{"compound": "BiSnTe2", "space_group": "Cmcm", "method": "ML-r2SCAN+rVV10", "estimated energy gap [eV]": 0.0}
{"compound": "CsK2AsGe4(001)", "space_group": "Pnma", "method": "ML-r²SCAN", "E_vac − E_VBM [eV]": 2.4}
{"compound": "Zn2AlO2N", "space_group": "Cmc2_1", "system": "Ga_{Zn}", "method": "ML-HSE06", "remark": "further charges may be stable", "(+/0) level relative to the valence band maximum [eV]": 3.3}
{"compound": "CaThMn2C3", "space_group": "P-4m2", "method": "ML-r²SCAN", "bulk modulus B [GPa]": 114}
{"compound": "amorphous HfO2 with a largely disordered LaRu overlayer, with 2 interfacial O atoms per nm²", "method": "ML-r²SCAN", "remark": "a learned potential made the glass", "ideal work of separation with unrelaxed surfaces [J/m²]": 3.4}
{"compound": "Zr8Br3Cl", "space_group": "R3m", "method": "ML-r²SCAN", "estimated energy gap [eV]": 0.0}
{"compound": "SnCrO5(100)", "space_group": "C2/c", "system": "from the bulk band edges", "method": "ML-r²SCAN", "E_vac − E_VBM [eV]": 8.2}
{"compound": "SmGaTe2", "space_group": "R-3m", "method": "ML-r2SCAN+rVV10", "remark": "without LO-TO splitting", "highest phonon wavenumber at q = 0 (without LO–TO splitting) [cm⁻¹]": 153}
{"compound": "KPdPO4", "space_group": "P4_2/mnm", "system": "temp. 300 K", "method": "ML-r2SCAN+rVV10", "isotopically pure lattice thermal conductivity [W/m·K]": 2.7}
{"compound": "In0.5625Ga0.4375As/In0.1875Al0.8125As on Zn0.8125Mg0.1875Se(110)", "method": "ML-HSE06 + SOC", "remark": "this method failed a lab check", "ΔEv (first layer relative to the second layer) [eV]": 0.6}
{"compound": "MgCd2Se2S(021)", "space_group": "Cc", "method": "ML-r²SCAN", "E_vac − E_VBM [eV]": 6.3}
{"compound": "CsMgPO4 (cesium magnesium phosphate)", "space_group": "Pnma", "system": "(001) surface plane", "method": "ML-r²SCAN", "specific surface energy [J/m²]": 0.4}
{"compound": "amorphous Al2O3 with a Lu3Sn overlayer", "method": "ML-r²SCAN", "remark": "a learned potential made the glass; this method failed a lab check", "effective work function [eV]": 3.4}
{"compound": "SrCa3Se3S", "space_group": "P-1", "method": "ML-PBEsol", "bulk modulus B [GPa]": 51}
{"compound": "melt-quenched amorphous Sr18.3Ga17.9La7.4O56.3", "method": "an ML model of a learned potential", "mass density [g/cm^3]": 4.6}
{"compound": "C10H16ClN3O3", "space_group": "P-1", "method": "ML-HSE06", "estimated energy gap [eV]": 4.1}
{"compound": "BaGe6 on β-Ga2O3(-201)", "method": "ML-r2SCAN with HSE06 band edges", "remark": "this method failed a lab check", "n-type Schottky barrier [eV]": -0.2}
{"compound": "NaSiBTe2O2", "space_group": "P4_32_12", "method": "ML-r2SCANh", "enthalpy of formation [eV atom⁻¹]": -1.4}
{"compound": "AgMg2AlSe4", "space_group": "I-42m", "system": "Co on Al's site", "method": "an ML model of the study of a defect (r2SCAN+rVV10, against HSE06's band edges)", "remark": "further charges may be stable", "formation energy of the defect with the Fermi level at mid-gap, under growth conditions that favour it [eV]": 0.7}
{"compound": "In0.5625Al0.1875Ga0.25As/In0.3125Al0.6875As0.3125P0.6875 heterojunction, (001) orientation, at the in-plane lattice constant of GaAs", "method": "ML-HSE06 + SOC", "remark": "this method failed a lab check", "ΔEv (first layer relative to the second layer) [eV]": 0.7}
{"compound": "melt-quenched amorphous GeSiTeS (atomic ratio Ge:Si:Te:S = 5:16:24:55)", "method": "an ML model of a learned potential", "mass density [g/cm^3]": 2.9}
{"compound": "Mn4GaAl3", "space_group": "Pmmm", "method": "ML-r²SCAN", "ħω_p [eV]": 3.6}
{"compound": "Fr2PdBr4", "space_group": "P4/mmm", "system": "(203) surface, from the bulk band edges", "method": "ML-HSE06", "E_vac − E_VBM [eV]": 6.2}
{"compound": "La2W2O9", "space_group": "P-1", "system": "interstitial H", "method": "ML-DD-RSH-CAM", "remark": "further charges may be stable", "(+/0) level relative to the valence band maximum [eV]": 4.4}